Estimated by a model fitted to DFT

I41/amd Mo2N(101) on P-3m1 SrMg2Sb2(0001); ML-estimated r2SCAN+rVV10 (remark: this method failed a lab check: work of separation); work of separation (WoS): 2.14 J m-2
V$_2$AlC(0001)/K$_2$Te(111); ML-estimated r2SCAN+rVV10 (remark: this method failed a lab check: work of separation); work of separation (WoS): 1.03 J m-2
Tm$_2$O$_2$S(0001)/SiC(111)A (F$\bar{4}$3m); ML-estimated r2SCAN+rVV10; work of separation (WoS): 3.15 J m-2
CoGe(110)/1T'-MoTe$_2$(001); ML-estimated r2SCAN+rVV10; work of separation (WoS): 1.23 J m-2
YH$_2$(111)/VP(10$\bar{1}$0); ML-estimated r2SCAN+rVV10; work of separation (WoS): 1.79 J m-2
Ba$_2$PbO$_4$(112)/GaS(0001); ML-estimated r2SCAN+rVV10; work of separation (WoS): 0.29 J m-2
ScPt(110)/RbSmO$_2$(10$\bar{1}$1); ML-estimated r2SCAN+rVV10 (remark: this method failed a lab check: work of separation); work of separation (WoS): 0.85 J m-2
PdSb$_2$(100)/AuSn$_4$(010); ML-estimated r2SCAN+rVV10; work of separation (WoS): 0.88 J m-2
NiSi$_2$(111)/Sc$_2$Se$_3$(001); ML-estimated r2SCAN+rVV10 (remark: this method failed a lab check: work of separation); work of separation (WoS): 0.7 J m-2
fcc Co(111)/Ta$_2$Si(211); ML-estimated r2SCAN+rVV10; work of separation (WoS): 4.52 J m-2
Ta$_2$C(01$\bar{1}$1)/Ti$_2$O(01$\bar{1}$1); ML-estimated r2SCAN+rVV10; work of separation (WoS): 4.59 J m-2
V$_3$Si(100)/Ni$_5$Ge$_3$(100); ML-estimated r2SCAN+rVV10; work of separation (WoS): 5.4 J m-2
cubic C(111)/Na$_2$S(110); ML-estimated r2SCAN+rVV10; work of separation (WoS): 1.01 J m-2
P63/mmc V2AlC(0001) on Pm-3n V3Sn(100); ML-estimated r2SCAN+rVV10; work of separation (WoS): 4.61 J m-2
Ti$_2$AlN(10$\bar{1}$0)/TaB(111); ML-estimated r2SCAN+rVV10; work of separation (WoS): 2.65 J m-2
Mo$_3$Si(110)/LaCuOSe(100); ML-estimated r2SCAN+rVV10 (remark: this method failed a lab check: work of separation); work of separation (WoS): 2.3 J m-2